Estimates, from a fitted model

For each compound: ML-estimated thermal conductivity k [W/(m K)]; ML-estimated shear modulus [GPa]; ML-estimated hardness [GPa]
NaNd3ZrCu3S8 | 0.8, 33.3, 3.1
K4PbBr6 | 0.50, 7.0, 0.29
Fe3Ga5O12 (Ia-3d) | 7.3, 80, 12
Na2CdI2Cl2 | 0.56, 7.5, 0.49
CaBa2Sb2 | 1.1, 16.0, 1.9
GePd1.75Pt0.25 | 18, 43.9, 3.1
K0.15Cu0.85H | 2.4, 20.2, 2.5
Ga5Au3O12 | 5.7, 60, 9
NaDySe2 | 2.6, 26.4, 1.7
ZrIrP | 7.1, 111, 9
HfZnN2 | 6.9, 91, 11
Ga0.2919In0.6811Te | 0.9, 16.4, 1.2
RbHSe | 1.5, 6.6, 0.74
Zr3ScAs2 | 14, 67, 7.4
DyNO3 | 2.0, 31.8, 3.1
Sc0.4Sr1.6Si2O7 | 2.0, 49.5, 6.9